## SiO2/HfO2 (amorphous, oxide dipole layer with In/Dy = 75/25)
ML-r²SCAN results
remark: a learned potential made the glass; this method failed a lab check; the HfO2 is largely crystalline
threshold-voltage change (ΔVTH): -0.197 V

## amorphous SiO2/HfO2 with an oxide layer of Th, at 10.9×10¹⁴ cations/cm²
ML-r²SCAN results
remark: a learned potential made the glass; this method failed a lab check; the HfO2 is largely crystalline
threshold-voltage change (ΔVTH): -0.413 V

## SiO2/HfO2 (amorphous, oxide dipole layer with W/Yb = 50/50)
ML-r²SCAN results
remark: a learned potential made the glass; this method failed a lab check; the HfO2 is largely crystalline
threshold-voltage change (ΔVTH): -0.102 V

## SiO2/HfO2 (amorphous, oxide dipole layer with Yb/Sc = 75/25)
ML-r²SCAN results
remark: a learned potential made the glass; this method failed a lab check; the HfO2 is largely crystalline
threshold-voltage change (ΔVTH): -0.225 V